formula	symmetry	case	method	remark	result
monoclinic SrSiO3(100) with a tetragonal Hf3Ge2(100) overlayer	-	-	ML-r2SCAN+rVV10	this method failed a lab check	interfacial work of separation 1.31 J m⁻²
interface between Sn(100) and Ta3N5(011)	-	-	ML-r2SCAN+rVV10 with HSE06 band edges	-	n-type Schottky barrier 0.00 eV
CsLiSb3	C2/c, monoclinic	-	ML-r2SCAN	-	bulk modulus 13.9 GPa
GeSe monolayer in contact with Pd(110)	-	-	ML-r2SCAN+rVV10	-	unrelaxed separation energy per unit area 3.49 J m⁻²
a-Hf20.3La9.2Sr8.8O58.6N3.1	-	-	ML-r2SCAN	a learned potential made the glass	ε_s 18.8
ZrS3 monolayer in contact with CuZn(110)	-	-	ML-r2SCAN+rVV10	-	unrelaxed separation energy per unit area 0.69 J m⁻²
film of orthorhombic Ag3Sn(001) on tetragonal PbTiO3(210)	-	-	ML-r2SCAN+rVV10 with HSE06 band edges	this method failed a lab check	n-type Schottky barrier 0.85 eV
K0.5Ag0.5NbO3/SrTiO3 on SrSnO3(001)	-	-	an ML model of a dielectric-dependent hybrid + spin-orbit coupling	this method failed a lab check	conduction band discontinuity ΔE_c (positive if higher in SrTiO3) 0.52 eV
Li2Se4SrTh	P2/m, monoclinic	neutral vacancy on the selenium sublattice, Se-rich	ML-r2SCAN	-	formation energy E_f 4.36 eV
BiSb2Sc	P-4m2, tetragonal	temperature: 300	ML-r2SCAN+rVV10	-	direction-averaged phonon thermal conductivity of the isotopically pure crystal at 300 K from the Boltzmann transport equation with r2SCAN 2.35 W m-1 K-1
Ir2SrZn9	I41/amd, tetragonal	-	ML-r2SCAN	-	unscreened plasma frequency 3.26 eV
CoRuSc	Cmcm, orthorhombic	-	ML-r2SCAN	-	bulk modulus 161 GPa
YTaO4 (yttrium tantalate)	P2/c, monoclinic	tungsten atom occupying a tantalum lattice site	ML-DD-RSH-CAM	further charges may be stable	E(+/0) - E_VBM 4.23 eV
AgCs2CuF6	Fm-3m, cubic	-	ML-r2SCAN	-	formation energy from the elements -2.22 eV/atom
film of hexagonal Ti2AlC(0001) on hexagonal AlN(0001)A, lattice match 2	-	-	ML-r2SCAN+rVV10 with HSE06 band edges	this method failed a lab check	n-type Schottky barrier 2.83 eV
C16H13ClFV3O2S	P-1, triclinic	-	ML-r2SCAN+rVV10	-	formation energy from the elements -0.34 eV/atom
amorphous La55S38Sc7 oxide	-	-	an ML model of a learned potential	-	mass density 4.90 g/cm^3
Li4LuMgP3	R3m	at 300 K	ML-r2SCAN+rVV10	-	isotope-pure lattice thermal conductivity (LTC) 3.4 W m-1 K-1
CaSnO3/LaSc0.5Ga0.5O3 heterojunction (substrate: K0.5Ag0.5TaO3(001))	-	-	an ML model of a dielectric-dependent hybrid + spin-orbit coupling	this method failed a lab check	conduction band discontinuity ΔE_c (positive if higher in LaGa0.5Sc0.5O3) 2.44 eV
film of anti-ThCr2Si2-type Gd2BiO2(001) on rhombohedral LaAlO3(11-20)	-	-	ML-r2SCAN+rVV10 with HSE06 band edges	this method failed a lab check; 4f levels left out	n-type Schottky barrier 1.00 eV
SnTa5(131) slab	C2/m, monoclinic	-	ML-r2SCAN	-	electron work function 4.58 eV
Cs3LaS3(100) slab	P21/m, monoclinic	-	ML-r2SCAN+rVV10	-	surface energy 0.24 J m⁻²
Ga2S3 (gallium sesquisulfide)	C2, monoclinic	-	ML-r2SCAN	-	shear modulus μ 24.3 GPa
GaPdPt2	Fmmm, orthorhombic	-	ML-r2SCAN	-	shear modulus μ 55 GPa
fcc Ag(100) with a hexagonal La(0001) overlayer	-	-	ML-r2SCAN+rVV10	this method failed a lab check	interfacial work of separation 2.21 J m⁻²
amorphous Mg51Ba41Si8 oxide	-	-	ML-r2SCAN+rVV10	a learned potential made the glass	formation energy relative to the pure elements -2.95 eV/atom
a-Al28Si12O48N12	-	-	ML-r2SCAN with HSE06's shift	a learned potential made the glass; this method failed a lab check	predicted optical band gap E_g from the Tauc plot 5.34 eV
K3Ag3W2O6Br6	C2/m	-	ML-r2SCAN	-	shear modulus μ 9.2 GPa
MgSeO4	Cmce	-	ML-HSE06	-	ε_inf 2.77
Ga0.375In0.625P/GaP0.375As0.625 heterojunction (substrate: GaAs(001))	-	-	ML-HSE06 + spin-orbit coupling	this method failed a lab check	conduction band discontinuity ΔE_c (positive if higher in GaAs0.625P0.375) 0.17 eV
Sb4SnY5	I4/m, tetragonal	-	ML-r2SCAN+rVV10	-	formation energy from the elements -1.24 eV/atom
CrHf6MnPt12Zn12	R3m, rhombohedral	-	ML-r2SCAN	-	unscreened plasma frequency 2.66 eV